Output of a DFT surrogate for known or invented materials (not simulated directly)

Calculations on Ba2Zn7Sc (space group P-4m2) with ML-r²SCAN yield an imaginary part of the interband dielectric function at 1.5 eV of 23.5. Calculations on La12MnGe7Te5Se6 (space group Pmmm) with ML-r²SCAN+rVV10 yield an imaginary part of the interband dielectric function at 1.5 eV of 8.0. Calculations on Ti6Ga11Ni7 (space group I4/mmm) with ML-r²SCAN yield an imaginary part of the interband dielectric function at 1.5 eV of 28.3. Calculations on Ba2LaMg3Si3Pd6 (space group P321) with ML-r²SCAN yield an imaginary part of the interband dielectric function at 1.5 eV of 17.3. With ML-r²SCAN, we obtain for TaMnPd6 (space group P4/mmm) an imaginary part of the interband dielectric function at 1.5 eV of 34.1. Calculations on Zr4Co2S (space group C2/m) with ML-r²SCAN yield an imaginary part of the interband dielectric function at 1.5 eV of 28.3. With ML-r²SCAN, we obtain for TiPd4Pt2 (space group C2/m) an imaginary part of the interband dielectric function at 1.5 eV of 48.1. Calculations on ErCoIn4 (space group I4/mcm) with ML-r²SCAN yield an imaginary part of the interband dielectric function at 1.5 eV of 31.4. Calculations on Y2Zn2Sn (space group P4/mbm) with ML-r²SCAN yield an imaginary part of the interband dielectric function at 1.5 eV of 26.7. Calculations on Cu6GaSn (space group Pmm2) with ML-r²SCAN yield an imaginary part of the interband dielectric function at 1.5 eV of 3.28. Calculations on Sc4ZrGe3 (space group I4/mmm) with ML-r²SCAN yield an imaginary part of the interband dielectric function at 1.5 eV of 19.5. Calculations on SrLa15Sn5Ir6Pt2 (space group P-62m) with ML-r²SCAN yield an imaginary part of the interband dielectric function at 1.5 eV of 21.7.